Surrogate-model predictions

crystal; space group; system; theory; remark; result
Ge; -; C(i)–N(Ge) center; ML-predicted hybrid DFT (HSE06); shallow levels aren't counted; transition level below conduction band (+1/0) 0.62 eV
rutile SnO2; P4_2/mnm; S(O)–N(O) center; ML-predicted hybrid DFT (HSE06); shallow levels aren't counted; transition level below conduction band (+5/+4) 2.72 eV
bixbyite In2O3; -; Cu(i)–Cu(i) center; ML-hybrid DFT (HSE06); shallow levels aren't counted; transition level below conduction band (+4/+3) 1.86 eV
zinc-blende BN; -; Va(N)–Mg(B) center; ML-predicted hybrid DFT (HSE06); shallow levels aren't counted; transition level below conduction band (+1/0) 4.39 eV
InP; -; Cu(In)–C(P) center; estimated hybrid DFT (HSE06); shallow levels aren't counted; transition level below conduction band (+2/0) 1.24 eV
anatase TiO2; I41/amd; Sb on Ti's site next to Zn on Ti's site; surrogate hybrid DFT (HSE06); shallow levels aren't counted; transition level below conduction band (+2/+1) 3.02 eV
GaP; -; Ta(Ga)–Nb(Ga) center; ML-estimated hybrid DFT (HSE06); shallow levels aren't counted; transition level below conduction band (+2/+1) 1.35 eV
cubic BAs; -; H(i)–Cu(i) center; ML-estimated hybrid DFT (HSE06); shallow levels aren't counted; transition level below conduction band (+1/0) 1.73 eV
monoclinic ordered Hf0.5Zr0.5O2; Pc; Sb(Zr)–In(Hf) center, chemically ordered alloy; ML-predicted hybrid DFT (HSE06); shallow levels aren't counted; transition level below conduction band (0/-2) 1.52 eV
Si2N2O; Cmc21; Ca on Si's site next to Sr on Si's site; ML-predicted hybrid DFT (HSE06); shallow levels aren't counted; transition level below conduction band (-2/-3) 3.25 eV
ferroelectric orthorhombic HfO2; -; Mg(Hf)–Lu(Hf) center; ML-estimated hybrid DFT (HSE06); shallow levels aren't counted; transition level below conduction band (-1/-3) 4.51 eV
monoclinic Ga2O3; -; Hf(Ga)–Fe(Ga) center; surrogate hybrid DFT (HSE06); shallow levels aren't counted; transition level below conduction band (+1/0) 0.94 eV
monoclinic ZrO2; -; Cl(i)–Ge(Zr) center; ML-estimated hybrid DFT (HSE06); shallow levels aren't counted; transition level below conduction band (+1/0) 2.85 eV
zinc-blende Si0.5Ge0.5; F-43m; S(Ge)–Ga(Ge) center, chemically ordered alloy; ML-estimated hybrid DFT (HSE06); shallow levels aren't counted; transition level below conduction band (+1/0) 0.22 eV
rhombohedral perovskite LaAlO3; -; Ti(Al)–Sn(Al) center; ML-predicted hybrid DFT (HSE06); shallow levels aren't counted; transition level below conduction band (+2/+1) 1.42 eV
AlN; -; Li(Al)–As(N) center; ML-hybrid DFT (HSE06); shallow levels aren't counted; transition level below conduction band (+2/+1) 3.9 eV